Q: What does ML-PBE0 give for tetragonal YOI [P4/nmm]?
A: The predicted minimum direct energy gap is 5.44 eV.